Rough figures, taken from calculations and perturbed at random.

Question: For a complex of aluminum at the hafnium position and barium at the hafnium position in monoclinic hafnium oxide (P2<sub>1</sub>/c) (remark: the host may rearrange around Al_Hf–Ba_Hf(-1)), what is the (−/3−) defect level above the top of the valence band in approximate r2SCAN? Answer: about 2.0 eV.
The predicted (−/2−) defect level above the top of the valence band for a complex of niobium at the molybdenum position and a molybdenum vacancy in 2H-molybdenum disulfide, using approximate HSE06, is 0.4 eV.
Within approximate PBE0, the (+/0) defect level above the top of the valence band for a complex of a germanium vacancy and a hydrogen interstitial defect in argutite (germanium dioxide) (remark: the host may rearrange around v_Ge–H_i(+1); the host may rearrange around v_Ge–H_i(0); v_Ge–H_i can rearrange into a lower defect) comes to 1.5 eV.
Entry for a substitutional nitrogen atom in Si (silicon): approximate HSE06 (+/0) defect level above the top of the valence band = about 0.82 eV.
Result for Nb on Zr's site next to a vacancy of O in monoclinic ZrO2 (P21/c), approximate PBE0 level, (−/2−) defect level above the top of the valence band: about 5.87 eV.
Note that the approximate HSE06 (2+/+) defect level above the top of the valence band for a complex of carbon at the oxygen position and fluorine at the oxygen position in sapphire (alumina) is about 3.30 eV.
Q: What is the approximate HSE06 (+/0) defect level above the top of the valence band for In on Hf's site next to Nb on Hf's site in monoclinic HfO2 (P21/c)? A: about 0.30 eV.
What does approximate HSE06 give for the (−/3−) defect level above the top of the valence band of a complex of gallium at the aluminum position and titanium at the aluminum position in α-alumina (R-3c)? 7.6 eV.
Question: For interstitial C next to interstitial C in diamond cubic Si (Fd-3m), what is the (0/−) defect level above the top of the valence band in approximate r2SCAN? Answer: about 0.62 eV.
The approximate HSE06 number for the (6+/4+) defect level above the top of the valence band of Ga on Zr's site next to N on O's site in monoclinic ZrO2 (P21/c) (remark: Ga_Zr–N_O(+6) may not be converged) is about 0.61 eV.
What does approximate r2SCAN give for the (2−/3−) defect level above the top of the valence band of a complex of magnesium at the gallium position and a gallium vacancy in GaAs (gallium arsenide) (remark: Mg_Ga–v_Ga can rearrange into a lower defect)? about 0.7 eV.
Note that the approximate r2SCAN (+/0) defect level above the top of the valence band for chlorine at the oxygen position in monoclinic zirconia (P2<sub>1</sub>/c) is 4.14 eV.
For a complex of magnesium at the zirconium position and yttrium at the zirconium position in monoclinic zirconia (P2<sub>1</sub>/c) (remark: the host may rearrange around Mg_Zr–Y_Zr(+1)), the (+/0) defect level above the top of the valence band expected from approximate PBE0 is about 0.4 eV.
